Within ML-r2SCAN0, Al2As4Ba3O18Zn2 (space group R-3) is found to have an electronic part of the relative permittivity (ε_el) of 3.0. Within ML-r2SCAN, Br5CaLi (space group P-4) is found to have an ε_∞ (r2SCAN) of 4.0. Within ML-r2SCAN, B2CaS4 (space group Cccm) is found to have an electronic part of the relative permittivity (ε_el) of 5.1. Within ML-r2SCAN, AlB3CaO7 (space group C2) is found to have an electronic part of the relative permittivity (ε_el) of 2.9. sodium cyanate (space group P2_1/m) was studied in ML-HSE06, where its electronic part of the relative permittivity (ε_el) equals 2.2. Y2S3 (space group R-3c) was studied in ML-r2SCAN, where its ε_∞ (r2SCAN) equals 5.6. Mn4Ta2O9 (space group P-3c1) was studied in ML-HSE06, on the structure from r2SCAN+U, where its electronic part of the relative permittivity (ε_el) equals 4.2. Within ML-r2SCAN, Hf2Mg2NiO7 (space group C2/c) is found to have an electronic part of the relative permittivity (ε_el) of 4.0. Within ML-r2SCANh, zinc diphosphide (space group Pna2_1) is found to have an electronic part of the relative permittivity (ε_el) of 8. Within ML-HSE06, CaMoO6Y2 (space group C222_1) is found to have an electronic part of the relative permittivity (ε_el) of 4.2. CaSb2S4 (space group P1) was studied in ML-r2SCAN and r2SCAN+rVV10, where its electronic part of the relative permittivity (ε_el) equals 7.7. K3O9PaTa2 (space group P-3m1) was studied in ML-HSE06, where its electronic part of the relative permittivity (ε_el) equals 4.1. BaBi3ClO4Se (space group P4/nmm) was studied in ML-r2SCAN, where its electronic part of the relative permittivity (ε_el) equals 7.2. Ba3SrAsO6 (space group R-3) was studied in ML-r2SCAN, where its electronic part of the relative permittivity (ε_el) equals 4.2. Within ML-r2SCAN, Au4HgMgO8 (space group P2/c) is found to have an electronic part of the relative permittivity (ε_el) of 6.4. Al6Ga4MgP12Sn (space group Immm) was studied in ML-r2SCANh, where its electronic part of the relative permittivity (ε_el) equals 8. Al8La3PS8Se6 (space group P-1) was studied in ML-HSE06, where its electronic part of the relative permittivity (ε_el) equals 5.5. AlF6RbZn (space group Pnma) was studied in ML-r2SCAN, where its ε_∞ (r2SCAN) equals 2.0. Ge2O7RuSr (space group Cmcm) was studied in ML-r2SCAN, where its ε_∞ (r2SCAN) equals 4.7. CaO6SnSr3 (space group R-3c) was studied in ML-HSE06, where its electronic part of the relative permittivity (ε_el) equals 3.5. Within ML-r2SCAN, AsCd4I12Sb3Zn8 (space group Pmm2) is found to have an ε_∞ (r2SCAN) of 5.9. lithium metaplumbate (space group C2/m) was studied in ML-r2SCAN, where its electronic part of the relative permittivity (ε_el) equals 4.5. Ca2STe7Tm4 (space group C222_1) was studied in ML-HSE06, where its electronic part of the relative permittivity (ε_el) equals 7.6. Within ML-HSE06, Ba5TaZn3NO15 (space group Pnma) is found to have an electronic part of the relative permittivity (ε_el) of 3.6.